Machine-learning estimates, not calculations

Q: What does estimated r2SCAN+rVV10 give for a film of rhombohedral Ti₈C₅(011̄2) on L12 VRh₃(100)?
A: The work of separation W_sep is 4.26 J/m2.

Q: What does estimated r2SCAN+rVV10 give for a film of orthorhombic GdAlO₃(001) on cubic RbI(110)?
A: The work of separation W_sep is 0.37 J/m2.

Q: What does estimated r2SCAN+rVV10 give for Im-3m Fe(100) on P6/mmm LaCu2(0001)?
A: The work of separation W_sep is 2.78 J/m2.

Task: estimate the estimated r2SCAN+rVV10 result for I41/amd Zr9S2(001) on F-43m BAs(110) (remark: this method failed a lab check: work of separation).
Answer: work of separation W_sep 3.69 J/m2

Task: estimate the estimated r2SCAN+rVV10 result for a film of hexagonal Ti₃Se₄(101̄0) on fluorite-type DyH₂(110).
Answer: work of separation W_sep 1.63 J/m2

Task: estimate the estimated r2SCAN+rVV10 result for a film of C40 TaGe₂(0001) on cubic SrMg(100).
Answer: work of separation W_sep 1.99 J/m2

Q: What does estimated r2SCAN+rVV10 give for a film of η′-Cu₆Sn₅(100) on monoclinic HfTe₃(001)?
A: The work of separation W_sep is 0.74 J/m2.

Q: What does estimated r2SCAN+rVV10 give for a film of D8m V₅Si₃(110) on cubic TbNiSb(110) (remark: this method failed a lab check: work of separation)?
A: The work of separation W_sep is 2.94 J/m2.

Q: What does estimated r2SCAN+rVV10 give for a film of hexagonal TaS₂(0001) on rhombohedral RbLuO₂(101̄4) (remark: this method failed a lab check: work of separation)?
A: The work of separation W_sep is 0.68 J/m2.

Q: What does estimated r2SCAN+rVV10 give for P-3m1 PtS2(0001) on I-42d ZnSnSb2(101)?
A: The work of separation W_sep is 0.4 J/m2.

Task: estimate the estimated r2SCAN+rVV10 result for Sr(111) bonded to TiAl-terminated Ti₃AlN(001) (remark: this method has passed no lab check, and failed one on pairs that react).
Answer: work of separation W_sep 1.41 J/m2

Task: estimate the estimated r2SCAN+rVV10 result for a film of cubic TaN(100) on fluorite-type DyH₂(110).
Answer: work of separation W_sep 1.83 J/m2

Task: estimate the estimated r2SCAN+rVV10 result for Fm-3m BaTe(100) on Pm-3m CsPbF3(110).
Answer: work of separation W_sep 0.42 J/m2

Q: What does estimated r2SCAN+rVV10 give for a film of hexagonal Be(101̄0) on orthorhombic CaH₂(001) (remark: this method failed a lab check: work of separation)?
A: The work of separation W_sep is 1.3 J/m2.

Task: estimate the estimated r2SCAN+rVV10 result for a film of B2 HoRh(111) on tetragonal Pt₃Ge(101).
Answer: work of separation W_sep 3.55 J/m2

Q: What does estimated r2SCAN+rVV10 give for a film of tetragonal KrF₂(101) on orthorhombic BaZnF₄(110)?
A: The work of separation W_sep is 0.37 J/m2.

Q: What does estimated r2SCAN+rVV10 give for R-3m Bi2Te3(0001) on R-3 SbI3(0001)?
A: The work of separation W_sep is 0.25 J/m2.

Q: What does estimated r2SCAN+rVV10 give for a film of cubic Mo₃Si(110) on monoclinic TaS₃(102̄)?
A: The work of separation W_sep is 2.68 J/m2.

Task: estimate the estimated r2SCAN+rVV10 result for a film of hexagonal Pd₂Si(101̄0) on rhombohedral NaRhO₂(0001) (remark: this method failed a lab check: work of separation).
Answer: work of separation W_sep 1.05 J/m2

Task: estimate the estimated r2SCAN+rVV10 result for a film of AuCu3-type TmIn₃(100) on cubic Laves phase PrPt₂(110).
Answer: work of separation W_sep 2.91 J/m2

Q: What does estimated r2SCAN+rVV10 give for a film of α-BiNbO₄(010) on hexagonal K₃As(0001)?
A: The work of separation W_sep is 1.46 J/m2.

Q: What does estimated r2SCAN+rVV10 give for a film of tetragonal CuAl₂(110) on tetragonal CoSn₂(100)?
A: The work of separation W_sep is 1.77 J/m2.

Task: estimate the estimated r2SCAN+rVV10 result for a film of cubic PtSn₂(111) on tetragonal Mo₂B(101).
Answer: work of separation W_sep 2.47 J/m2

Task: estimate the estimated r2SCAN+rVV10 result for a film of cubic TlBr(110) on tetragonal AlInAs₂(001) [zincblende (100)].
Answer: work of separation W_sep 0.58 J/m2